Neural-network predictions for real and hypothetical materials (not calculations):

I2Co (I4/mmm) / ML-DFT-r2SCAN / magnetisation: 0.000 T
Rb3Bi5Cu2S10 (Pnnm) / ML-r2SCAN+rVV10 and r2SCAN / total infrared intensity: 9118 km/mol
NaMo6S8 (Pmm2) / ML-DFT-r2SCAN / colour CIELAB (L*): 69.9
interface between Ba(110) and SrF2(110) / ML-r2SCAN+rVV10 (remark: this method failed a lab check) / contact angle: 62 degrees
Y2MnCo (Pnma) / ML-DFT-r2SCAN / estimated band gap with spin-orbit coupling: 0.00 eV
LiWAs (F-43m) / ML-DFT-r2SCAN / transverse sound speed: 1.93 km/s
Ta3Al4Fe6W2 (Cm) / ML-DFT-r2SCAN / interband ε2 (0.75 eV): 33.5
Li2Al2CrSbO8 (Cm) / ML-r2SCAN+U shifted to the HSE06 gap / refractive index at long wavelengths: 1.82
MgCuPt4 (I4/mcm) / ML-DFT-r2SCAN / sunlight absorbed by an opaque piece: 31.2 %
Ca2Ni(InO3)2 (P-1) / ML-r2SCAN+U / distance to the next valence band of its spin: 0.103 eV
corundum-type Mg4Nb2O9 / ML-r2SCAN+rVV10 / estimated gap slope with log volume: -0.93 eV
Nd6Ga2PdPtS14 (P-1), at 300 K / ML-DFT-r2SCAN / median speed (heat carriers): 2.16 km/s
Ce2CdO2S2 (C2/m) / ML-DFT-r2SCAN / distance to the next conduction band of its spin: 0.09 eV
KTl2InCl6 (R-3) / ML-r2SCAN+rVV10 / estimated least direct gap: 4.24 eV
C14Na12BaF2O6 (P21/c) / ML-r2SCAN+rVV10 / hole density of states mass: 6.6 m_e
InZnGa (C2/m) / ML-DFT-r2SCAN / resistivity times mean free path along worst axis: 12.8 ×10⁻¹⁶ Ω m²